A fitted model's guesses (not simulated directly).

When TaNbO₅ in Pnma, #62 is calculated with ML-r2SCAN and r2SCAN+rVV10, the electronic permittivity is 4.0.

When Sm₃In₂C (111) in Cmmm, #65 is calculated with ML-DFT (r2SCAN), the surface energy is 1.0 J/m².

We ran ML-hybrid DFT (HSE06) on Nd replacing Cu in P-copper tungsten sulfide (remark: further charges may be stable; 4f levels left out) and found that its transition level above valence band (+1/0) is 1.7 eV.

We ran ML-r2SCAN with HSE06 band edges on V on Ti's site in Mg2Ti3O8 in C2/m (remark: further charges may be stable) and found that its transition level above valence band (0/-1) is 3.3 eV.